Estimated by a model fitted to DFT

compound; theory; remark; ideal work of separation [J m⁻²]
HfRu (111) [Pm-3m] on an YGe3 (001) [Cmcm] substrate; ML-estimated r²SCAN+rVV10; -; 3.61
Cu (001)/CuAl2-type Ta2Si (112) interface; ML-estimated r²SCAN+rVV10; this method has passed no lab check, and failed one on pairs that react; 3.59
Ba2OTe (001) [P4/nmm] on a LaOBr (001) [P4/nmm] substrate; ML-estimated r²SCAN+rVV10; -; 0.24
PdHg (110) [P4/mmm] on a CdSe (0001)B [P6_3mc] substrate; ML-estimated r²SCAN+rVV10; this method failed a lab check: work of separation; 0.97
TiTe2 (0001) [P-3m1] on a ZnPdF6 (0001) [R-3] substrate; ML-estimated r²SCAN+rVV10; this method failed a lab check: work of separation; 0.54
ZrNi3 (10-10) [P6_3/mmc] on a Bi3Se4 (0001) [R-3m] substrate; ML-estimated r²SCAN+rVV10; -; 2.45
Nb3Al2C (100) [P4_132] on a Bi4Se3 (0001) [R-3m] substrate; ML-estimated r²SCAN+rVV10; -; 1.79
NiB (111) [Cmcm] on a Li3Sb (111) [Fm-3m] substrate; ML-estimated r²SCAN+rVV10; this method failed a lab check: work of separation; 1.24
SrCl2 (111) [Fm-3m] on an In2Ge2O7 (010) [C2/m] substrate; ML-estimated r²SCAN+rVV10; -; 0.9
Ac (100) [Fm-3m] on a Fe3O4 (100) [Fd-3m] substrate; ML-estimated r²SCAN+rVV10; -; 2.33
ZrS (001) [P4/nmm] on a SrNbO3 (101) [Pnma] substrate; ML-estimated r²SCAN+rVV10; -; 1.08
Pt (100) [Fm-3m] on a Cs (100) [Im-3m] substrate; ML-estimated r²SCAN+rVV10; -; 1.94
Fe (110) [Im-3m] on a BeTe (111)B [F-43m] substrate; ML-estimated r²SCAN+rVV10; this method failed a lab check: work of separation; 1.34
V3Sb (111) [Pm-3n] on a Sc2C (0001) [P-3m1] substrate; ML-estimated r²SCAN+rVV10; -; 2.71
Co (10-10) [P6_3/mmc] on a MgAl2O4 (100) [Fd-3m] substrate; ML-estimated r²SCAN+rVV10; this method failed a lab check: work of separation; 2.03
AlInAs2 (001) [P-4m2] [zincblende (100)] on a ZnGa2O4 (100) [Fd-3m] substrate; ML-estimated r²SCAN+rVV10; -; 1.56
YGe (001) [Cmcm] on a CaMg2Sb2 (0001) [P-3m1] substrate; ML-estimated r²SCAN+rVV10; this method failed a lab check: work of separation; 1.15
TiAl (110) [P4/mmm] on a CoGa (111) [Pm-3m] substrate; ML-estimated r²SCAN+rVV10; -; 4.21
Pt2Ge3 (100) [Pnma] on a PtSn (10-11) [P6_3/mmc] substrate; ML-estimated r²SCAN+rVV10; -; 2.68
Co (100) [Fm-3m] on an AlInN2 (100) [Pmc2_1] [wurtzite (11-20)] substrate; ML-estimated r²SCAN+rVV10; this method failed a lab check: work of separation; 2.35
Mo3Si (100) [Pm-3n] on a NbIr (110) [P4/mmm] substrate; ML-estimated r²SCAN+rVV10; -; 4.91
P6/mmm YSi2(10-10) on Pm-3m KMgH3(100); ML-estimated r²SCAN+rVV10; this method failed a lab check: work of separation; 0.47
BaNbO3 (110) [Pm-3m] on a RuO2 (110) [P4_2/mnm] substrate; ML-estimated r²SCAN+rVV10; -; 2.35
ZrRh3 (100) [Pm-3m] on a MoP2 (010) [Cmc2_1] substrate; ML-estimated r²SCAN+rVV10; -; 4.01
P6/mmm YGa2(0001) on Im-3m Fe(110); ML-estimated r²SCAN+rVV10; -; 3.32
WN (0001) [P-6m2] on a LiAlGe (110) [F-43m] substrate; ML-estimated r²SCAN+rVV10; this method failed a lab check: work of separation; 3.44
Na (111) [Im-3m] on a B6P (01-12) [R-3m] substrate; ML-estimated r²SCAN+rVV10; this method failed a lab check: work of separation; 1.2
Ca (111)/wolframite-type ZnWO4 (010) interface; ML-estimated r²SCAN+rVV10; this method failed a lab check: a work of adhesion's change between two substrates; 1.88
Sn (110) [I4_1/amd] on a WS2 (0001) [P6_3/mmc] substrate; ML-estimated r²SCAN+rVV10; this method failed a lab check: work of separation; 0.37
Mo3Si (110) [Pm-3n] on an AlP (110) [F-43m] substrate; ML-estimated r²SCAN+rVV10; this method failed a lab check: work of separation; 2.83
Nb3S4 (10-10) [P6_3/m] on a SrSnO3 (001) [Pnma] substrate; ML-estimated r²SCAN+rVV10; this method failed a lab check: work of separation; 1.65
LaZn (110) [Pm-3m] on a HfSi2 (021) [Cmcm] substrate; ML-estimated r²SCAN+rVV10; -; 2.6